Machine-learning estimates, not calculations

{"compound": "Cu3Au-type NbIr₃(110) grown on trigonal AgScSe₂(0001)", "method": "ML-r2SCAN+rVV10", "remark": "this method failed a lab check: work of separation", "ideal work of separation [J m-2]": 2.16}
{"compound": "Pbam Y4C5(110) on P-31m Ta2N(10-10)", "method": "ML-r2SCAN+rVV10", "ideal work of separation [J m-2]": 2.93}
{"compound": "orthorhombic Sb₂Se₃(101) grown on rhombohedral KDyS₂(10-14)", "method": "ML-r2SCAN+rVV10", "ideal work of separation [J m-2]": 0.38}
{"compound": "Zr(0001) on Ti-ended CaTiO3(010) (orthorhombic perovskite structure)", "method": "ML-r2SCAN+rVV10", "remark": "this method failed a lab check: a work of adhesion's change between two substrates", "ideal work of separation [J m-2]": 2.85}
{"compound": "tetragonal ZnGeAs₂(100) grown on cubic VFeSb(100)", "method": "ML-r2SCAN+rVV10", "ideal work of separation [J m-2]": 2.52}
{"compound": "β-Ta₂N(0001) grown on orthorhombic Sr₂Ge(100)", "method": "ML-r2SCAN+rVV10", "remark": "this method failed a lab check: work of separation", "ideal work of separation [J m-2]": 1.59}
{"compound": "cubic ZrN(100) grown on hexagonal PbI₂(0001) [4H polytype]", "method": "ML-r2SCAN+rVV10", "remark": "this method failed a lab check: work of separation", "ideal work of separation [J m-2]": 0.54}
{"compound": "TaN(10-11) (P-6m2) grown on body-centered cubic Ra(110)", "method": "ML-r2SCAN+rVV10", "ideal work of separation [J m-2]": 1.49}